Rough figures, taken from calculations and perturbed at random.

Entry for a-Ni0.50Si0.50/Si (contact sample 4, dopant: S_Si, plane 3, site 2, NN: 4 Si): approximate HSE06+SOC electron SBH shift = -1.02 eV.
For a system consisting of the As-for-Si substitution in layer 2 of a-Ti0.50Si0.50/Si interface sample 26 (site 2, NN: 1 Ti + 4 Si), the approximate r2SCAN (VASP, unrelaxed, k points: 4) electron SBH shift is -0.25 eV.
The electron SBH shift obtained with approximate r2SCAN (VASP, unrelaxed, k points: 2) for a-Ti0.50Si0.50/Si (contact sample 23, dopant: B_Si, plane 2, site 1, NN: 4 Si) is about 0.3 eV.
Method: approximate r2SCAN (Ansatz, on VASP's structure, k points: 4); property: electron SBH shift; structure: B for Si in plane 4 (site 2, with 2 Ge and 2 Si as neighbours) at a contact of amorphous Ti0.62(Si,Ge)0.38 on Si0.5Ge0.5, sample 1; value: 0.77 eV.
According to approximate r2SCAN (VASP, unrelaxed), the electron SBH shift for the P-doped a-Ti0.50(Si,Ge)0.50/Si0.5Ge0.5 contact (sample 22, dopant on Ge site 3 in plane 4, with 2 Ge and 2 Si neighbors) equals about -0.6 eV.
Estimated electron SBH shift for substitutional Sn on Si site 8 of plane 4, with 4 Si nearest neighbors, in wide sample 9 of an amorphous Ti0.50Si0.50 contact to Si (approximate r2SCAN (VASP, relaxed)): about -0.1 eV.
